Estimated by a model fitted to DFT

With ML-estimated r2SCAN+rVV10, we obtain for cubic BP(100) on a cubic Si(111) substrate a work of separation of 2.8 J/m².
With ML-estimated r2SCAN+rVV10, we obtain for L12 ThRh₃(111) on a loellingite FeAs₂(001) substrate (remark: this method failed a lab check: work of separation) a work of separation of 3.57 J/m².
Calculations on body-centered tetragonal In(001) on a hexagonal ZnO(101̄0) substrate with ML-estimated r2SCAN+rVV10 (remark: this method failed a lab check: work of separation) yield a work of separation of 1.1 J/m².
With ML-estimated r2SCAN+rVV10, we obtain for hexagonal Li₃P(0001) on a rhombohedral MoS₂(0001) substrate a work of separation of 0.38 J/m².
With ML-estimated r2SCAN+rVV10, we obtain for Fm-3m Pt(111) on Fm-3m Co2MnSi(211) a work of separation of 4.36 J/m².
With ML-estimated r2SCAN+rVV10, we obtain for orthorhombic ZrSi(010) on a tetragonal ZrO₂(001) substrate (remark: this method failed a lab check: work of separation) a work of separation of 1.66 J/m².
With ML-estimated r2SCAN+rVV10, we obtain for tetragonal InGaAs₂(001) [zincblende (100)] on a cubic CsPbCl₃(100) substrate a work of separation of 0.67 J/m².
With ML-estimated r2SCAN+rVV10, we obtain for cubic FeNi₃(111) on a γ′-Cu₃Al(100) substrate a work of separation of 4.34 J/m².
Calculations on hexagonal Sm(0001) on a cubic Cu₃Au(110) substrate with ML-estimated r2SCAN+rVV10 yield a work of separation of 3.17 J/m².
With ML-estimated r2SCAN+rVV10, we obtain for P63/mmc CuS(0001) on R-3m RbLaO2(0001) (remark: this method failed a lab check: work of separation) a work of separation of 0.58 J/m².
Calculations on fcc Au(111) on a tetragonal NbPd₃(101) substrate with ML-estimated r2SCAN+rVV10 yield a work of separation of 3.83 J/m².
With ML-estimated r2SCAN+rVV10, we obtain for hexagonal Sc₅Si₃(101̄0) on a CrB-type TaB(010) substrate a work of separation of 4.02 J/m².
With ML-estimated r2SCAN+rVV10, we obtain for monoclinic Cu₂SiS₃(010) on a cubic Li₂Te(111) substrate a work of separation of 0.35 J/m².
With ML-estimated r2SCAN+rVV10, we obtain for Ca(111) on Si2N2O(010) (sinoite structure) (remark: this method failed its lab check) a work of separation of 2.46 J/m².
Calculations on Pm-3n Nb3Sn(100) on Fm-3m K2Se(110) with ML-estimated r2SCAN+rVV10 (remark: this method failed a lab check: work of separation) yield a work of separation of 1.2 J/m².
Calculations on Pnma MoGe2(101) on P21/m PbTi3O7(101) with ML-estimated r2SCAN+rVV10 (remark: this method failed a lab check: work of separation) yield a work of separation of 0.97 J/m².
With ML-estimated r2SCAN+rVV10, we obtain for CaFe2O4-type SrY₂O₄(100) on a δ-ZnCl₂(110) substrate a work of separation of 0.7 J/m².
With ML-estimated r2SCAN+rVV10, we obtain for hexagonal Sr(101̄0) on a tetragonal RbAgO(110) substrate (remark: this method failed a lab check: work of separation) a work of separation of 0.75 J/m².
Calculations on cubic Mo₃Si(110) on a rhombohedral PtTe(0001) substrate with ML-estimated r2SCAN+rVV10 yield a work of separation of 2.45 J/m².
Calculations on P4/mmm PdHg(101) on R-3m RbTmO2(10-14) with ML-estimated r2SCAN+rVV10 (remark: this method failed a lab check: work of separation) yield a work of separation of 0.66 J/m².
Calculations on bcc W(111) on a trigonal IrGe₄(101̄0) substrate with ML-estimated r2SCAN+rVV10 yield a work of separation of 3.82 J/m².
Calculations on cubic ScAl₃(110) on a cubic NiAl(110) substrate with ML-estimated r2SCAN+rVV10 yield a work of separation of 3.15 J/m².
With ML-estimated r2SCAN+rVV10, we obtain for Pca21 ZrO2(100) on C2/c BiVO4(010) a work of separation of 2.23 J/m².
With ML-estimated r2SCAN+rVV10, we obtain for F-43m GaP(110) on F-43m ZnSe(110) a work of separation of 1.54 J/m².
Calculations on chalcopyrite AgGaTe₂(101) on a tetragonal LuVO₄(100) substrate with ML-estimated r2SCAN+rVV10 yield a work of separation of 0.3 J/m².
With ML-estimated r2SCAN+rVV10, we obtain for Be(0001) bonded to Ca-terminated CaSnO₃(010) (remark: this method failed a lab check: a work of adhesion's change between two substrates) a work of separation of 1.48 J/m².
With ML-estimated r2SCAN+rVV10, we obtain for cubic RuAl(110) on a rhombohedral Bi₂GeTe₄(0001) substrate (remark: this method failed a lab check: work of separation) a work of separation of 1.34 J/m².
With ML-estimated r2SCAN+rVV10, we obtain for cubic RuAl(110) on a cubic BAs(110) substrate (remark: this method failed a lab check: work of separation) a work of separation of 2.87 J/m².
With ML-estimated r2SCAN+rVV10, we obtain for Fm-3m LuS(100) on Pnma NaMgF3(101) (remark: this method failed a lab check: work of separation) a work of separation of 1.22 J/m².
Calculations on cubic Mo₃Ge(100) on a fcc Al(111) substrate with ML-estimated r2SCAN+rVV10 yield a work of separation of 3.77 J/m².
With ML-estimated r2SCAN+rVV10, we obtain for monoclinic Cu₂SiSe₃(010) on a cubic K₂SiF₆(110) substrate a work of separation of 0.32 J/m².
Calculations on cubic RuAl(110) on a zinc-blende AlSb(111)A substrate with ML-estimated r2SCAN+rVV10 (remark: this method failed a lab check: work of separation) yield a work of separation of 2.31 J/m².